ML estimates for materials that may not exist (not calculations)

Q: What does ML-r2SCAN give for KMgRhH₆ (P312, trigonal)?
A: The r²SCAN bandgap excluding SOC is 3.22 eV.

Task: estimate the ML-r2SCAN result for CuAlOS (P21/c).
Answer: r²SCAN bandgap excluding SOC 1.29 eV

Q: What does ML-r2SCAN give for Cs₄SiP₆H₄O₂₁ (C2/c, monoclinic)?
A: The r²SCAN bandgap excluding SOC is 6.00 eV.

Q: What does ML-r2SCAN give for Na₂Fe₂O(BO₃)₂ (P2₁/c, monoclinic)?
A: The r²SCAN bandgap excluding SOC is 2.54 eV.

Q: What does ML-r2SCAN give for CaSnAs₂O₇ (P2₁/c, monoclinic)?
A: The r²SCAN bandgap excluding SOC is 3.55 eV.

Task: estimate the ML-r2SCAN result for Nb₂Ni₂SbBi (I4̄2d, tetragonal).
Answer: r²SCAN bandgap excluding SOC 0.33 eV

Task: estimate the ML-r2SCAN result for BaVAsF12 (P2/c).
Answer: r²SCAN bandgap excluding SOC 3.24 eV

Task: estimate the ML-r2SCAN result for CuFeSiS₄ (I4̄, tetragonal).
Answer: r²SCAN bandgap excluding SOC 0.80 eV

Task: estimate the ML-r2SCAN result for Na2PbI4 (Cmmm).
Answer: r²SCAN bandgap excluding SOC 3.19 eV

Q: What does ML-r2SCAN give for C₉H₁₀Br₃NO (P1̄, triclinic)?
A: The r²SCAN bandgap excluding SOC is 3.22 eV.

Q: What does ML-r2SCAN give for Ba7SnP6 (Ibam)?
A: The r²SCAN bandgap excluding SOC is 1.15 eV.

Q: What does ML-r2SCAN give for InScF₆ (C2/m, monoclinic)?
A: The r²SCAN bandgap excluding SOC is 6.56 eV.

Task: estimate the ML-r2SCAN result for H14C16NClO (P-1).
Answer: r²SCAN bandgap excluding SOC 2.89 eV

Q: What does ML-r2SCAN give for RbLiHg₂Mo₃Se₈ (Cc, monoclinic)?
A: The r²SCAN bandgap excluding SOC is 1.09 eV.

Q: What does ML-r2SCAN give for Na₄CoRh₃O₈ (R3̄m, rhombohedral)?
A: The r²SCAN bandgap excluding SOC is 1.33 eV.

Task: estimate the ML-r2SCAN result for C₁₂H₄₄Br₁₂Lu₂N₆O₄ (P1̄, triclinic).
Answer: r²SCAN bandgap excluding SOC 4.49 eV

Q: What does ML-r2SCAN give for MgBe₂Te₃ (Cc, monoclinic)?
A: The r²SCAN bandgap excluding SOC is 2.45 eV.

Q: What does ML-r2SCAN give for SrTiWO₆ (P3̄1c, trigonal)?
A: The r²SCAN bandgap excluding SOC is 3.62 eV.

Task: estimate the ML-r2SCAN result for Al₂Si₂O₇ (C2/c, monoclinic).
Answer: r²SCAN bandgap excluding SOC 6.13 eV

Task: estimate the ML-r2SCAN result for trigonal Li₂ZrF₆.
Answer: r²SCAN bandgap excluding SOC 7.43 eV

Q: What does ML-r2SCAN give for LiRhSe₂ (P6₃/mmc, hexagonal)?
A: The r²SCAN bandgap excluding SOC is 0.76 eV.

Q: What does ML-r2SCAN give for AcLiSeS (R3̄m, rhombohedral)?
A: The r²SCAN bandgap excluding SOC is 3.03 eV.

Task: estimate the ML-r2SCAN result for ScTl₄Ga₃Se₄S₄ (P1̄, triclinic).
Answer: r²SCAN bandgap excluding SOC 1.73 eV

Q: What does ML-r2SCAN give for MgBeAsO4 (I-4)?
A: The r²SCAN bandgap excluding SOC is 2.78 eV.

Q: What does ML-r2SCAN give for H₂₁Au₁₂N₂ClO₄F₂ (P1̄, triclinic)?
A: The r²SCAN bandgap excluding SOC is 0.90 eV.

Q: What does ML-r2SCAN give for Cs₂Na₃IO₆ (C2/m, monoclinic)?
A: The r²SCAN bandgap excluding SOC is 2.60 eV.

Q: What does ML-r2SCAN give for KMgIrH₆ (P312, trigonal)?
A: The r²SCAN bandgap excluding SOC is 3.62 eV.

Task: estimate the ML-r2SCAN result for K₃PaS₄ (Cmmm, orthorhombic).
Answer: r²SCAN bandgap excluding SOC 1.78 eV

Q: What does ML-r2SCAN give for PH₂O₂ (Pna2₁, orthorhombic)?
A: The r²SCAN bandgap excluding SOC is 6.40 eV.

Q: What does ML-r2SCAN give for Cs₂SrYbAs₂ (P4̄m2, tetragonal)?
A: The r²SCAN bandgap excluding SOC is 0.18 eV.

Q: What does ML-r2SCAN give for Ge₃H₄KN₃O₄ (P1̄, triclinic)?
A: The r²SCAN bandgap excluding SOC is 3.89 eV.

Q: What does ML-r2SCAN give for Ca₃OS₂ (C2/c, monoclinic)?
A: The r²SCAN bandgap excluding SOC is 3.35 eV.